Q: What does ML-r²SCAN+U give for rhombohedral PdMnF$_{6}$ (R-3)?
A: The phonon free energy F$_{ph}$(200 K) is 37 meV per atom.

Q: What does ML-r2SCAN meta-GGA give for tetragonal Cd$_{16}$O$_{3}$S$_{13}$ (P-4m2)?
A: The polaron binding energy for electrons is 22 meV.

Task: estimate the ML-r2SCAN meta-GGA result for cubic Pt$_{2}$CoTe$_{4}$ (Fd-3m).
Answer: lightness in the CIE L*a*b* color space 77

Q: What does ML-r²SCAN with HSE06 band edges give for hydrogen in an interstitial position (H_i) in ErBi2O4Cl (P4/mmm, no. 123) (defect formation energy minimized over growth conditions) (remark: further charges may be stable)?
A: The defect formation energy ΔH$_{D}$,q (q = +1, E$_{F}$ = E$_{V}$) is -1.0 eV.

Q: What does ML-r2SCAN meta-GGA give for tetragonal Bi$_{2}$AcO$_{4}$Br (P4/mmm)?
A: The P-wave velocity V$_{P}$ is 3.6 km/s.

Q: What does ML-r2SCAN meta-GGA give for orthorhombic Hg$_{3}$Al$_{4}$Nd$_{4}$SrO$_{16}$ (Pnma) (remark: 4f levels left out)?
A: The r2SCAN E$_{g}$ w/o SOC is 2.2 eV.

Q: What does ML-r²SCAN+rVV10 give for triclinic C$_{13}$H$_{14}$BClN$_{4}$O$_{4}$ (P-1)?
A: The predicted dE_g^dir/d ln V is 1.0 eV.

Task: estimate the ML-r2SCAN meta-GGA result for orthorhombic CoCr$_{5}$V$_{6}$ (Immm).
Answer: ΔH$_{f}$ (incl. SOC) 0.0 eV/atom

Task: estimate the ML-r²SCAN+rVV10 result for monoclinic BiLi$_{6}$Te$_{5}$ (C2/m).
Answer: bulk modulus −V(∂P/∂V) 33 GPa

Task: estimate the ML-r2SCAN meta-GGA result for hexagonal Mn$_{3}$CeB$_{2}$ (P6/mmm).
Answer: lightness in the CIE L*a*b* color space 77

Task: estimate the ML-r²SCAN+rVV10 result for HfP2Se6 (P-31c).
Answer: predicted E$_{g}$ (direct) 1.9 eV

Q: What does ML-r2SCAN meta-GGA give for In2Co5Sn2Ge3As3 (C2/m)?
A: The spin polarization ratio at the Fermi level is 7 %.